ML-DFT-r2SCAN gives a neutral N vacancy in K2Lu3TlC6N6 [P63/mmc] (N-rich) a formation enthalpy of 4.01 eV.

ML-DFT-r2SCAN predicts that La2Cr3Ga15Au2 [#44] has a K_0 of 82 GPa.

ML-DFT-r2SCAN predicts that BiInSn2S5 [Cmc21] has a conduction-band effective mass of 0.45 m₀.

ML-HSE06 + spin-orbit coupling gives an InAs/AlAs1−xSbx (x = 0.25) heterostructure on Al0.375Ga0.625Sb(001) (remark: this method failed a lab check) a barrier height for holes going from InAs to AlAs0.75Sb0.25 of 0.00 eV.

ML-DFT-HSE06 gives Rb3La2CeLu2SeS8 [#2] a predicted bandgap energy of 2.79 eV.

ML-DFT-r2SCAN gives a (01-12) slab of Sb6HfO12 [#148] an E_surf of 0.19 J m⁻².

ML-DFT-r2SCAN predicts that Li20Cu3SiSb16 [#156] has a ΔH_f of -0.48 eV atom⁻¹.

ML-DFT-HSE06 gives C on N's site in MgBe2N2 [I4/mcm] (remark: further charges may be stable) an E(+1/0) - E_VBM of 0.66 eV.